compound	symmetry	functional	result
triclinic CaSrAs2O7	P-1, No. 2	ML-DFT-HSE06	predicted fundamental gap including spin–orbit effects 5.64 eV
orthorhombic Bi2Hf2S7	Imm2, No. 44	ML-r²SCAN+rVV10	rate of change of the band gap with pressure -45 meV/GPa